Approximate values from a learned model for known or invented materials (not calculations).

Calculations on SrMg2WN4 in Pmn21 (at 300 K) with ML-r2SCAN yield a lattice thermal conductivity κ_l in the absence of isotopic disorder of 10.0 W m⁻¹ K⁻¹. Calculations on Ca3MgTi3CN8 in P2 (temperature: 300) with ML-r2SCAN yield an average lattice thermal conductivity κ_L at 300 K without isotope scattering (Boltzmann transport equation, r2SCAN) of 4.6 W m⁻¹ K⁻¹. Calculations on ordered CsHg0.75Zn0.25In0.5Al0.5Te3 in C2/c, monoclinic with ML-r2SCAN yield an average lattice thermal conductivity κ_L at 300 K without isotope scattering (Boltzmann transport equation, r2SCAN) of 0.244 W m⁻¹ K⁻¹. With ML-r2SCAN, we obtain for RaC6N8 in C2/c, monoclinic an average lattice thermal conductivity κ_L at 300 K without isotope scattering (Boltzmann transport equation, r2SCAN) of 1.22 W m⁻¹ K⁻¹. With ML-r2SCAN, we obtain for KAgSn4Sc2O8 in P63/mmc, hexagonal an average lattice thermal conductivity κ_L at 300 K without isotope scattering (Boltzmann transport equation, r2SCAN) of 4.7 W m⁻¹ K⁻¹. Calculations on K2PbO3 in Cmc21 with ML-r2SCAN yield an average lattice thermal conductivity κ_L at 300 K without isotope scattering (Boltzmann transport equation, r2SCAN) of 1.76 W m⁻¹ K⁻¹. With ML-r2SCAN, we obtain for Ag2HgGeS4 in I-4, tetragonal an average lattice thermal conductivity κ_L at 300 K without isotope scattering (Boltzmann transport equation, r2SCAN) of 0.316 W m⁻¹ K⁻¹. With ML-r²SCAN+U+rVV10, we obtain for Sr2TiF7 in P21/c, monoclinic (T = 300 K) a lattice thermal conductivity κ_l in the absence of isotopic disorder of 1.63 W m⁻¹ K⁻¹.